Machine-learning estimates, not calculations

ML-r²SCAN+rVV10 gives rhombohedral MoS2 (0001) on a hexagonal CdSe (0001)B substrate a work of interfacial separation of 0.3 J m⁻².
ML-r²SCAN+rVV10 predicts that InAs (100) on a CuCrO2 (1-102) substrate has a work of interfacial separation of 1 J m⁻².
ML-r²SCAN+rVV10 predicts that BaHfN2 (001) on a tetragonal GeO2 (100) substrate has a work of interfacial separation of 0.9 J m⁻².
ML-r²SCAN+rVV10 predicts that Au (111) on a Ba2ZnO3 (010) substrate (remark: this method failed a lab check: work of separation) has a work of interfacial separation of 0.7 J m⁻².
ML-r²SCAN+rVV10 gives MnP-type NiSi (210) covered by CuPd (110) (remark: this method has passed no lab check, and failed one on pairs that react) a work of separation (WoS) of 3.5 J m⁻².
ML-r²SCAN+rVV10 gives Ag3Sn (001) on a BaF2 (111) substrate (remark: this method failed a lab check: work of separation) a work of interfacial separation of 0.4 J m⁻².
ML-r²SCAN+rVV10 predicts that Pm-3m ThTe(111) on Cmcm ScGe2(010) has a work of interfacial separation of 2.8 J m⁻².
ML-r²SCAN+rVV10 predicts that Pb (110) on a TlAgTe (001) substrate (remark: this method failed a lab check: work of separation) has a work of interfacial separation of 0.8 J m⁻².